Machine-learning estimates, not calculations

1. hexagonal Dy(0001) deposited on tetragonal VNi3(001): ML-r²SCAN+rVV10 interface separation energy 4 J/m^2
2. tetragonal TiSb2(112) deposited on hexagonal Ti2AlC(0001): ML-r²SCAN+rVV10 interface separation energy 3.4 J/m^2
3. α-W(110) deposited on cubic LiI(111): ML-r²SCAN+rVV10 (remark: this method failed a lab check: work of separation) interface separation energy 0.5 J/m^2
4. P4/mbm Ta3B2(110) on R-3c IrF3(0001): ML-r²SCAN+rVV10 (remark: this method failed a lab check: work of separation) interface separation energy 5.5 J/m^2